Estimates, from a fitted model

For each compound: ML-estimated fundamental gap [electron volts]; ML-estimated thermal conductivity λ [W/(cm K)]; ML-estimated volume per atom [Å^3]; ML-estimated Debye temperature [K]; ML-estimated highest optical phonon frequency [cm⁻¹]
AlCoSnO4 = 2.76 0.037 11.31 510 764
Lu₀.₈Tb₀.₂VO₄ = 3.64 0.065 13.07 410 905
Hg₃Sb₂Cl₉ = 3.47 0.0048 28.5 130 328
Ag₃As₀.₉₁Sb₀.₀₉S₃ = 2.05 0.0030 21.2 140 362
KTiZnSe₃ = 1.16 0.010 25.0 200 301
NbBiSe₃ = 0.28 0.010 24.5 190 272
CsAlBV₂HO₉ = 2.99 0.022 13.27 410 1786
YbSbSe₃ = 0.73 0.0078 26.3 190 207
K2PdBr1.81Cl2.19 = 1.74 0.011 31.0 170 317
LaScO₂.₉₉S₀.₀₁ = 5.71 0.047 13.30 520 670
Li₂MgSn₃Se₈ = 1.44 0.011 24.8 210 322
Bi₄Br₃O₄F = 2.82 0.009 19.19 180 529
GeO₀.₅₇Te₀.₄₃ = 0.93 0.018 21.6 200 547
Cu6PSe5Cl = 1.71 0.0077 19.27 230 410
KCa₂TlCl₂O₃ [R32] = 3.53 0.018 20.9 240 633
CaAg2Se2 = 1.64 0.009 22.9 210 193